Estimated by a model fitted to DFT

formula; functional; remark; work of separation [J/m²]
hexagonal Sc₅Si₃(0001) on cubic SnTe(111); estimated r2SCAN+rVV10; this method failed a lab check: work of separation; 2.1
body-centered cubic Ta(100) on cubic NdSe(100); estimated r2SCAN+rVV10; -; 2
hexagonal WC(101̄1) on hexagonal Sc₅Si₃(101̄0); estimated r2SCAN+rVV10; -; 4.2
bct In(001) on trigonal PtSe₂(0001); estimated r2SCAN+rVV10; -; 0.6
cubic PtP₂(100) on tetragonal SnF₄(001); estimated r2SCAN+rVV10; -; 0.5
tetragonal LaCuOSe(100) on tetragonal BaTe₃(101); estimated r2SCAN+rVV10; -; 0.8
hexagonal NbAu₂(101̄0) on rhombohedral Bi(0001); estimated r2SCAN+rVV10; -; 2
I4/mcm CuAl2(110) on P-3m1 MgO2H2(0001); estimated r2SCAN+rVV10; this method failed a lab check: work of separation; 0.8